Rough figures, taken from calculations and perturbed at random

Within approximate HSE06, the sulfur-vacancy pair (S_O–V_O) in low quartz (SiO₂) (remark: S_O–v_O(-2) has rearranged away from the named sites; the host may rearrange around S_O–v_O(-2)) is found to have an ε(-/2-) − E_v of 7.67 eV.